According to ML-r²SCANh, monoclinic CdGeK2S2SeTe (Cm, No. 8) has a static relative permittivity of 9.

At the ML-r2SCAN level, triclinic K4HfO4 (potassium hafnium oxide) (P-1, No. 2) shows a static relative permittivity of 7.

According to ML-r2SCAN, monoclinic CoGaLaO6Pr (C2/m, No. 12) has a static relative permittivity of 25.

At the ML-r²SCAN+U and HSE06 level, hexagonal BaCoO7Sb2 (P63mc, No. 186) shows a static relative permittivity of 12.

According to ML-r2SCAN, AgMgRhF6 (P2) has a static relative permittivity of 5.6.

According to ML-r2SCAN, monoclinic NdAgThTe4 (neodymium silver thorium telluride) (P2/m, No. 10) has a static relative permittivity of 16.

At the ML-r²SCAN0 level, monoclinic Cs4TiSnF12 (cesium titanium tin fluoride) (P21/c, No. 14) shows a static relative permittivity of 7.

At the ML-r2SCAN level, orthorhombic K2CaF4 (potassium calcium fluoride) (Pnma, No. 62) shows a static relative permittivity of 7.

At the ML-PBEsol+U level, triclinic F18Fe5Ga2Mg2O2 (P-1, No. 2) shows a static relative permittivity of 8.

According to ML-r2SCAN, orthorhombic Cd2ZnSe3 (cadmium zinc selenide) (Imm2, No. 44) has a static relative permittivity of 10.

According to ML-r2SCAN, cubic Ba2HfSnO6 (barium hafnium tin oxide) (Fm-3m, No. 225) has a static relative permittivity of 22.

According to ML-r²SCAN and r²SCAN+rVV10, triclinic Cd2SnF8 (cadmium tin fluoride) (P-1, No. 2) has a static relative permittivity of 7.